Estimates for ideal, clean interfaces

Compound & Method & Remark & Work of separation W_sep [J m-2] \\
\hline
NbRh3(100) [Pm-3m] deposited on Mo3Ga(110) [Pm-3n] & ML-r²SCAN+rVV10 & - & 5.12 \\
Ge2Sb2Te5(0001) [P-3m1] deposited on GeO2(10-10) [P3_121] & ML-r²SCAN+rVV10 & - & 0.61 \\
SiTe2(0001) [P-3m1] deposited on NbPd3(112) [I4/mmm] & ML-r²SCAN+rVV10 & - & 1.95 \\
CrB4(100) [Pnnm] deposited on Cu3Ge(001) [Pmmn] & ML-r²SCAN+rVV10 & - & 3.46 \\
Ir(110) [Fm-3m] deposited on BaO(100) [Fm-3m] & ML-r²SCAN+rVV10 & this method failed a lab check: work of separation & 1.86 \\
Mo3Ge(111) [Pm-3n] deposited on TaP(101) [I4_1md] & ML-r²SCAN+rVV10 & - & 4.01 \\
I41/amd Sn(110) on P4/mmm Ca3BN3(110) & ML-r²SCAN+rVV10 & this method failed a lab check: work of separation & 0.94 \\
Ga(010) deposited on HfC(110) & ML-r²SCAN+rVV10 & this method has passed no lab check, and failed one on pairs that react & 3.1 \\
Pb(100) [Fm-3m] deposited on Ti5Se4(110) [I4/m] & ML-r²SCAN+rVV10 & - & 0.71 \\
Fm-3m Co(111) on P42/mnm CoGa3(111) & ML-r²SCAN+rVV10 & - & 3.16 \\
Fm-3m Pd(110) on Pnma Sb2S3(100) & ML-r²SCAN+rVV10 & this method failed a lab check: work of separation & 2.16 \\
NbAs(103) [I4_1md] deposited on SiTe2(10-10) [P-3m1] & ML-r²SCAN+rVV10 & - & 0.92 \\
CuZn(110) deposited on corundum-structured Al2O3(0001) & ML-r²SCAN+rVV10 & this method failed a lab check: a work of adhesion's change between two substrates & 1.16 \\
BaNbO3(111) [Pm-3m] deposited on Na(110) [Im-3m] & ML-r²SCAN+rVV10 & - & 0.89 \\
Pm-3m Ni3Ge(110) on P63/mmc V2AlC(0001) & ML-r²SCAN+rVV10 & - & 5.29 \\
Ti3AlC(100) [Pm-3m] deposited on CuAl(001) [C2/m] & ML-r²SCAN+rVV10 & - & 3.74 \\
YPt2(110) [Fd-3m] deposited on LuPd(110) [Pm-3m] & ML-r²SCAN+rVV10 & - & 3.16 \\
Mg(0001) on WC-ended W2C(110) (ζ-Fe2N structure) & ML-r²SCAN+rVV10 & this method has passed no lab check, and failed one on pairs that react & 2.83 \\
TiB2(10-11) [P6/mmm] deposited on SrMg2N2(0001) [P-3m1] & ML-r²SCAN+rVV10 & this method failed a lab check: work of separation & 1.29 \\
Nb6C5(11-1) [C2/m] deposited on LaH2(111) [Fm-3m] & ML-r²SCAN+rVV10 & - & 2.25 \\
Ti2GaN(0001) [P6_3/mmc] deposited on Ca(100) [Fm-3m] & ML-r²SCAN+rVV10 & - & 2.16 \\
ZrIr3(100) [Pm-3m] deposited on NbN(10-10) [P-6m2] & ML-r²SCAN+rVV10 & - & 3.26 \\
CoGe(110) [C2/m] deposited on YH2(110) [Fm-3m] & ML-r²SCAN+rVV10 & - & 2.07 \\
YZn(100) [Pm-3m] deposited on InTaO4(010) [P2/c] & ML-r²SCAN+rVV10 & this method failed a lab check: work of separation & 3.2 \\